# Learned estimates of DFT results for known or invented materials (not simulated directly)

We ran ML-r2SCAN with hybrid band edges on amorphous Ti0.9Ta0.1O1.76N0.2 on 4H-SiC (remark: a learned potential made the glass; this method failed a lab check) and found that its electron barrier is -0.56 eV.

We ran ML-r2SCAN on La2PdScO6 (C2/m) and found that its hole mass is 6.9 m_e.

We ran ML-r2SCAN with HSE06's shift on glassy InBaSe (atomic ratio In:Ba:Se = 22:14:64) (remark: a learned potential made the glass; this method failed a lab check) and found that its estimated Tauc gap is 1.87 eV.

When the MgZnO (Mg fraction 0.125)–Mg0.125Cd0.1875Zn0.6875O heterointerface grown on GaN(0001) is calculated with ML-HSE06 + SOC (remark: this method failed a lab check), the electron barrier from the first layer into the second is -0.46 eV.

When Lu2GeRu3O11 (P-1) is calculated with ML-r2SCAN (remark: without LO-TO splitting), the highest zone-center phonon is 762 cm⁻¹.

When the a-SiO2/tantalum oxide/a-HfO2 heterostructure with an interlayer cation sheet density of 3.6×10¹⁴ cm⁻² is calculated with ML-r2SCAN (remark: a learned potential made the glass; this method failed a lab check; the HfO2 is largely crystalline), the threshold shift is -0.220 V.

When cubic perovskite BiGaO3 is calculated with ML-HSE06, on the structure from r2SCAN, the electronic permittivity is 6.20.

When Ca3Al4O9 (Cmm2) is calculated with ML-r2SCAN0, the static dielectric constant is 8.6.

We ran an ML model of a learned potential on amorphous Al49Sb38Y13 oxide and found that its density is 4.10 g/cm³.

When the largely disordered PbBe/a-HfO2 interface is calculated with ML-r2SCAN (remark: a learned potential made the glass; this method failed a lab check), the effective work function is 3.69 eV.

When Ta3Bi5 (Pmma) is calculated with ML-r2SCAN+rVV10, the estimated band gap is 0.00 eV.

We ran ML-HSE06 on Sb on Li's site in LiBeP (P4/nmm) (remark: further charges may be stable) and found that its transition level above valence band (+1/0) is 1.15 eV.

We ran ML-r2SCAN on Na8N2S (I4_1md) and found that its electron effective mass is 0.246 electron masses.

We ran an ML model of the study of a defect (r2SCAN, against HSE06's band edges) on the N_{i} defect in La3InO6 (Cmc2_1) (remark: further charges may be stable) and found that its defect's formation energy in mid-gap, under the growth that favours it is 4.21 eV.

When Mn4O5F7 (P-1) is calculated with ML-HSE06, the estimated band gap is 1.34 eV.

When MnSbS2Br (C2/m) is calculated with ML-r2SCAN+rVV10 and PBEsol+U, the static dielectric constant is 31.7.